Within ML-DFT (r2SCAN), Al$_{36}$AsN$_{35}$ [Pm] is found to have an E$_{coh}$ of 5.74 eV per atom. Sr$_{2}$AuSi [P2$_{1}$/m] was studied in ML-DFT (r2SCAN), where its E$_{coh}$ equals 3.54 eV per atom. KZnPtS$_{3}$ [P$\bar{3}$1m] was studied in ML-DFT (r2SCAN), where its E$_{coh}$ equals 3.63 eV per atom. Hf$_{6}$Fe$_{9}$Pd$_{15}$Rh$_{10}$ [P4/mmm] was studied in ML-DFT (r2SCAN), where its E$_{coh}$ equals 5.39 eV per atom. Ca$_{8}$Mn$_{7}$Zn$_{3}$Co$_{7}$Si$_{15}$ [P2/m] was studied in ML-DFT (r2SCAN), where its E$_{coh}$ equals 4.14 eV per atom. Nb2Ni [Fmmm] was studied in ML-DFT (r2SCAN), where its E$_{coh}$ equals 5.97 eV per atom. KLaW2O8 [C2/c] was studied in ML-r2SCAN+rVV10, where its E$_{coh}$ equals 6.56 eV per atom. Within ML-DFT (r2SCAN), Sr$_{3}$Ni$_{4}$Cu$_{2}$P$_{6}$ [Immm] is found to have an E$_{coh}$ of 4.23 eV per atom. Within ML-r2SCAN+rVV10, Ca$_{3}$HgTe$_{3}$Se [Pm$\bar{3}$m] is found to have an E$_{coh}$ of 3.68 eV per atom. NdSiTe [P4/nmm] was studied in ML-DFT (r2SCAN), where its E$_{coh}$ equals 4.65 eV per atom. Y$_{8}$Ge$_{9}$Sb$_{4}$Te$_{10}$ [P$\bar{1}$] was studied in ML-DFT (r2SCAN), where its E$_{coh}$ equals 4.21 eV per atom. Within ML-DFT (r2SCAN), La$_{5}$Pb$_{3}$C [P6$_{3}$/mcm] is found to have an E$_{coh}$ of 4.64 eV per atom.